1. Pd₅Au₂Sn(001) surface [I4/mmm, tetragonal]: ML-r²SCAN surface energy γ 1.34 J/m²
2. silver (Ag) [Fm-3m, cubic], dilute V dopant: ML-r²SCAN solution energy referenced to the solute's elemental chemical potential 1.01 eV